compound  symmetry  case  method  result
monoclinic K2Ba3Sn3As4  P2/c, monoclinic  (010) surface  ML-DFT (r2SCAN)  valence band maximum below the vacuum level 2.90 eV
tetragonal Mg5Ge7  I4mm, tetragonal  germanium interstitial migration, path: the easiest  ML-r²SCAN on a learned potential's paths  activation energy for migration 0.26 eV